{"compound": "InGaAs (In content 37.5%)/AlGaAs (Al content 6.25%) heterostructure (substrate: GaAs(001))", "method": "ML-HSE06 + SOC", "estimated band gap of In0.375Ga0.625As [eV]": 0.82}
{"compound": "Sc2Se2Te", "space_group": "Immm, #71", "system": "zirconium incorporated on the scandium sublattice (ZrSc), under the most favorable growth conditions for the defect", "method": "ML-r2SCAN+rVV10 with HSE06 band edges", "remark": "further charges may be stable", "energy of formation for net charge 0 with the electron chemical potential at the VBM [eV]": 0.53}
{"compound": "Ca2NCl", "space_group": "R-3m", "method": "ML-r2SCAN+rVV10", "cohesive energy with SOC [eV atom⁻¹]": 4.51}
{"compound": "AsAu2Bi", "space_group": "Pmmn, #59", "method": "ML-r2SCAN+rVV10", "mean ε2 over 800–2500 nm (interband only, no Drude term)": 47.3}